Approximate values: calculated results with some random noise added.

Estimated ΔEc (top layer relative to the bottom layer) for the PdS2/ZrSeS vdW heterojunction (approximate r²SCAN+rVV10 with HSE06 band edges): about 1.11 eV.
[approximate DFT-r2SCAN] The Eb (solute–vacancy, positive = attractive) for vacancy-assisted diffusion of substitutional Ag on Ni sites in fcc Ni (Fm-3m) is 0.22 eV.
When the Si0.34375Ge0.5625Sn0.09375/Ge0.4375Si0.5625 heterojunction on Ge(001) is treated with approximate HSE06+SOC, the ΔEc (second layer relative to the first layer) is -0.15 eV.
Going by approximate DFT-HSE06, the 3D migration barrier for vacancy-assisted diffusion of substitutional Ge on Ga sites in zinc blende GaSb (F-43m, charge state -2) should be about 2.3 eV.
Checked the approximate DFT-HSE06 pairing energy (n-type limit, EF = Ec, positive if bound) for Mn substituting for Ga next to P substituting for N in wurtzite GaN (P6_3mc) and got about -0.05 eV.
What does approximate DFT-r2SCAN give for the ΔE_seg (bulk Ge → interface) of Se in place of Ge at the interface of GaAs on Ge(001) (0.78×10¹⁴ per cm²)? -0.4 eV.
System: the AlP0.0625As0.9375/In0.1875Al0.5Ga0.3125P heterojunction on GaAs(110); functional: approximate HSE06+SOC; ΔEv (first layer relative to the second layer): about 0.35 eV.
For In0.125Al0.875As0.3125P0.6875/GaAs on GaAs(001), approximate HSE06+SOC gives the ΔEv (first layer relative to the second layer) as about -0.74 eV.
For the copper interstitial at the interface between In0.5Al0.5P and the In0.5Ga0.5P(001) substrate (1.55·10¹⁴ at./cm²), the E(interstitial in In0.5Ga0.5P bulk) − E(main interface site) at the approximate DFT-r2SCAN level of theory is 0.1 eV.
The approximate DFT-r2SCAN functional places the diffusion activation energy Q for vacancy-assisted diffusion of substitutional Ge on Rh sites in fcc Rh (Fm-3m) at 3.55 eV.
For Nb3Cu on amorphous ZrO2 (remark: a learned potential made the glass), the approximate DFT-r2SCAN unrelaxed work of separation is about 3.04 J/m^2.
The charge-state transition level (+1/-1) referenced to the VBM for Ca substituting for Zr next to Cl substituting for O in monoclinic ZrO2 (remark: the host may rearrange around Ca_Zr–Cl_O(+1)), according to approximate PBE0, is about 1.1 eV.
The entry for a Σ = 9 (114) CSL boundary in molybdenum containing O in interstitial void 1, C in interstitial void 2 and C in place of the tightly packed host atom records the approximate LDA (VASP, on a learned potential's structure) energy of segregation per defect as about -2.0 eV.
The table lists the approximate DFT-HSE06 segregation energy from bulk Si0.5Ge0.5 for thallium occupying Ge or Si lattice sites at the interface of Si0.5Ge0.5 on (111)-oriented silicon (1.95·10¹⁴ at./cm²) (remark: the alloy is an ordered stand-in) as about -0.01 eV.
The approximate DFT-HSE06 result for the metastable charge-state transition level (+1/0) under the CBM of F substituting for O next to a Ti vacancy defect in antiferrodistortive TiSrO3 (remark: sensitive to the host's soft mode; the perfect host can distort, which the reference lacks; the host may rearrange around F_O–v_Ti(+1); the host may rearrange around F_O–v_Ti(0); F_O–v_Ti can rearrange into a lower defect) is about 1.96 eV.
